{"formula": "monoclinic SrCuScSe3", "sg": "P2_1/m", "case": "Hf at the Sc position, at the chemical potential limit most favorable to the defect", "xc": "ML-r²SCAN with HSE06 band edges", "remark": "further charges may be stable", "formation energy ΔE_f with the Fermi level at the center of the bandgap [eV]": 0.30}
{"formula": "1L MoSSe (Se side down)/HfN(100)", "xc": "ML-r²SCAN+rVV10 with HSE06 band edges", "remark": "this method failed a lab check", "E_c − E_F at the interface [eV]": 0.40}
{"formula": "interface between Ti3Cd and amorphous SiO2", "xc": "ML-r2SCAN meta-GGA", "remark": "a learned potential made the glass", "work of separation with slabs frozen at the interface geometry [J/m²]": 1.36}
{"formula": "RuPd3As2", "sg": "R-3m", "xc": "ML-PBEsol with spin–orbit coupling", "electron-phonon resistivity at 300 K [uOhm cm]": 24.7}
{"formula": "LiPd2PtB", "sg": "P-62m", "xc": "ML-r²SCAN, from the Fermi surface", "average plasma frequency ω_p [eV]": 4.36}
{"formula": "hexagonal Sm2NiAs2", "sg": "P6_3/mmc", "xc": "ML-r2SCAN meta-GGA", "E_f [eV per atom]": -1.40}
{"formula": "amorphous 70.9HfO2-13.4Al2O3-12.8ZrO2-2.9La2O3 (mol%)", "xc": "ML-r2SCAN meta-GGA", "remark": "a learned potential made the glass", "static relative permittivity": 17.9}
{"formula": "tetragonal LiInTeS", "sg": "I4_1md", "xc": "ML-r2SCAN meta-GGA", "elastic shear modulus [GPa]": 13.0}
{"formula": "InAlP2(001)–NbRh interface", "xc": "ML-r²SCAN with HSE06 band edges", "remark": "this method failed a lab check", "E_c − E_F at the interface [eV]": 1.02}
{"formula": "tetragonal Mn2Fe2NiRhGa2", "sg": "P-4m2", "xc": "ML-r2SCAN meta-GGA", "plasma frequency [eV]": 2.87}
{"formula": "tetragonal In2AlSb3", "sg": "I-4m2", "case": "Mg at the In position", "xc": "ML-r²SCAN+rVV10 with HSE06 band edges", "remark": "further charges may be stable", "(0/-) charge transition level above the VBM [eV]": 0.02}
{"formula": "Ca3BrF5", "sg": "P-1", "xc": "ML-r²SCAN+rVV10", "effective mass of electrons [mₑ]": 0.58}
{"formula": "1L SnSe2/Al(110)", "xc": "ML-r²SCAN+rVV10 with HSE06 band edges", "remark": "this method failed a lab check", "E_c − E_F at the interface [eV]": 0.43}
{"formula": "monoclinic K2S2O5", "sg": "P2_1/m", "xc": "ML-GW (G₀W₀@r²SCAN)", "estimated band gap [eV]": 7.07}
{"formula": "Pm-3m ZrRh3(111) on Fm-3m MgO(100), fit 2", "xc": "ML-r²SCAN+rVV10 with HSE06 band edges", "remark": "this method failed a lab check", "E_c − E_F at the interface [eV]": 3.26}
{"formula": "I4_1/a BaMoO4(001) on top of R-3 Y6WO12(11-20)", "xc": "ML-r²SCAN+rVV10", "remark": "this method failed a lab check", "work of separation W_sep [J/m²]": 1.04}
{"formula": "In0.4375Ga0.5625As0.25Sb0.75/In0.3125Al0.6875As0.125Sb0.875 on In0.25Al0.75Sb(001)", "xc": "ML-HSE06 with spin–orbit coupling", "remark": "this method failed a lab check", "conduction band offset (second layer relative to the first layer) [eV]": 0.90}
{"formula": "α-Ga2O3(0001)–V5Si3 interface", "xc": "ML-r²SCAN with HSE06 band edges", "remark": "this method failed a lab check", "E_c − E_F at the interface [eV]": 0.31}
{"formula": "orthorhombic dibarium germanate", "sg": "Fddd", "xc": "ML-HSE06 hybrid DFT", "ion-clamped dielectric constant": 3.09}
{"formula": "Ca6Mg2Cd3Sb2O16", "sg": "P-1", "xc": "ML-HSE06 hybrid DFT", "ion-clamped dielectric constant": 3.62}
{"formula": "a-Sb35Ge17Se35Te13", "xc": "an ML model of a learned potential", "volumetric mass density [g/cm3]": 5.31}
{"formula": "hexagonal baria", "sg": "P6_3/mmc", "case": "Cl at the O position, at the chemical potential limit most favorable to the defect", "xc": "ML-r²SCAN with HSE06 band edges", "remark": "further charges may be stable", "formation energy ΔE_f with the Fermi level at the center of the bandgap [eV]": 0.26}
{"formula": "K2YbMgBi2", "sg": "P-4m2", "xc": "ML-r²SCAN+rVV10", "E_f [eV per atom]": -0.71}
{"formula": "Hf5Ir3B", "sg": "P63/mcm", "case": "(11-22) surface", "xc": "ML-DFT (PBEsol)", "surface energy per unit area [J/m²]": 2.05}